Approximate values: calculated results with some random noise added.

System: Zr-doped Pd at 850 K; functional: approximate r2SCAN; Gibbs free energy of grain boundary segregation: about 0.30 eV.
Q: What is the approximate r2SCAN Gibbs free energy of grain boundary segregation for Pb-doped Cu at 700 K? A: -0.8 eV.
For the Gibbs free energy of grain boundary segregation of Cl-doped Mo at 500 K, approximate r2SCAN yields -2.04 eV.
Next is Pb-doped Ti at 600 K, where approximate r2SCAN puts the Gibbs free energy of grain boundary segregation at about -0.4 eV.
